Estimated by a model fitted to DFT

Calculations on V(110) on Si3N4(10−10) (α-silicon nitride structure) with surrogate r2SCAN+rVV10 (remark: this method failed its lab check) yield an interfacial cleavage energy of 3.52 J/m2.
Calculations on LuMg(110) [Pm3̄m] grown on Cu₂CdGeTe₄(001) [I4̄2m] with surrogate r2SCAN+rVV10 (remark: this method failed a lab check: work of separation) yield a work of separation (WoS) of 1.95 J/m2.
With surrogate r2SCAN+rVV10, we obtain for Fm-3m Co2MnSi(111) on Pmn21 AgCd2GaS4(100) (remark: this method failed a lab check: work of separation) a work of separation (WoS) of 2.12 J/m2.
With surrogate r2SCAN+rVV10, we obtain for PdSb₂(100) [Pa3̄] grown on BaNb₄O₆(001) [P4/mmm] a work of separation (WoS) of 0.81 J/m2.